Rough figures, taken from calculations and perturbed at random

Calculations on Au_int in charge state -1 in SiC (space group P63mc) (4H) with approximate r2SCAN yield a rate-limiting migration barrier (within the (0 0 1) plane) of 1.43 eV.
With approximate HSE06, we obtain for a complex of an interstitial N atom and an interstitial H atom at nearest-neighbour separation in monoclinic HfO2 (remark: H_i–N_i(-2) can rearrange into a lower defect; the host may rearrange around H_i–N_i(-2); the host may rearrange around H_i–N_i(-4); H_i–N_i(-4) may not be converged; H_i–N_i can rearrange into a lower defect) a E(-2/-4) − E_VBM of 5.57 eV.
With approximate HSE06, we obtain for the nearest-neighbour pair of an interstitial Si atom and Sb substituting for Si in silicon (remark: the host may rearrange around Sb_Si–Si_i(-1)) a location of ε(0/-1) above the valence band edge of 0.36 eV.